However they are worded, all statements below give machine-learned estimates of the named method's results, not calculations or measurements. Some random noise has been added.

The entry for Hf at an interstitial site paired with a single vanadium interstitial at nearest-neighbour distance in Ge records the ML-HSE06 pair binding energy (energy of the isolated neutral defects minus that of the neutral pair) as about 2.2 eV.
The ML-HSE06 result for the neutral-state binding energy of Li on a host lattice site and the Mo_Ge substitutional defect in adjacent positions in the Ge (Fd-3m) lattice is about 1.8 eV.
Our ML-HSE06 estimate of the binding energy (drop in energy from two distant neutral defects to one neutral pair) for the nearest-neighbour pair of Br substituting for Ge and a single Sn atom replacing Si in SiGe, ordered as zinc blende (the real alloy is random) is 0.6 eV.
ML-HSE06 predicts the association energy (energy released on pairing, with all species neutral) for the 1NN complex of the Cu interstitial with the Co-on-Si substitution in SiGe, ordered as zinc blende (the real alloy is random) to be about 1.9 eV.
For the defect binding energy (pair and separate parts all uncharged, positive means bound) for a single Mo atom replacing Si with the Au interstitial as its nearest neighbour in silicon, the ML-HSE06 value is 3.2 eV.
With ML-HSE06, the neutral-interstitial binding energy for a vacancy decorated with one Ga on adjacent substitutional sites in silicon after capturing interstitial Zr is 3.0 eV.
Using ML-HSE06, we find that the total binding energy (neutral cluster relative to all its separate neutral parts, positive if bound) for a monovacancy with three B and one Se substituted in its first shell in Si (Fd-3m) is 4.9 eV.
If you need the pair binding energy (energy of the isolated neutral defects minus that of the neutral pair) for the 1NN complex of Re occupying one Si site with S on the Ge sublattice in SiGe, ordered as zinc blende (the real alloy is random), ML-HSE06 gives 2.2 eV.
This section concerns a single Ag interstitial in the first coordination shell of vanadium substituting for Ge in SiGe (F-43m) (remark: all defects neutral), whose defect-pair binding energy in ML-HSE06 is 1.8 eV.
ML-HSE06 puts the binding energy (energy released when two neutral defects form a neutral pair) for one C atom in place of a host Ge atom and substitutional Co on neighbouring sites in germanium at about 0.7 eV.
We report the ML-HSE06 binding energy for the nearest-neighbour pair of a vacant Si site and Sn occupying one Si site in SiGe (F-43m) (remark: all defects neutral) as about 0.4 eV.
The ML-HSE06 neutral-interstitial binding energy for interstitial Au attached to a cluster of three Zn substituted next to a vacancy in Ge (Fd-3m) is 3.7 eV.
The predicted vacancy-dopant cluster binding energy (amount by which the neutral cluster lies below all its isolated neutral parts) for a vacancy whose nearest neighbours include two Zn and two S in Si (Fd-3m), using ML-HSE06, is about 8.8 eV.
